# Approximate values from a learned model for materials that may not exist (not simulated directly)

Calculations on amorphous Ge76Bi24 oxide with ML-r2SCAN+rVV10 (remark: a learned potential made the glass) yield a ρ of 5.1 g/cm³.
Calculations on Nb at the Ta position (Nb_Ta) in FeO₄Ta (P2/c) (in the growth environment that most promotes this defect) with ML-r2SCAN with HSE06 band edges (remark: further charges may be stable) yield a formation energy (EF = Eg/2) of 0.5 eV.
With ML-r2SCAN with HSE06's shift, we obtain for amorphous Si45In41Hf14 oxide (remark: a learned potential made the glass; this method failed a lab check) a predicted Eg (Tauc) of 4.0 eV.
With ML-r2SCAN+rVV10, we obtain for CuPd(110) on SrF2(111) (fluorite structure) (remark: this method failed a lab check) a work of separation W_sep of 0.6 J/m^2.
With ML-r2SCAN+rVV10, we obtain for B₆In₂Nb₁₈Si₅ (R3̄m) a predicted bandgap energy of 0.0 eV.
Calculations on β-AlGaO3/β-Ga2O3 on β-Ga2O3(−201) with an ML model of a dielectric-dependent hybrid+SOC (remark: this method failed a lab check) yield a VBO (β-AlGaO₃ relative to β-Ga₂O₃) of -0.2 eV.
With ML-r2SCAN, we obtain for Al₅Bi₃O₁₂ (P1̄) a hole effective mass mp* of 2.4 m₀.
With ML-r2SCAN+rVV10, we obtain for the RuO₂ (110)/1L SnS contact an unrelaxed work of adhesion of 1.9 J/m^2.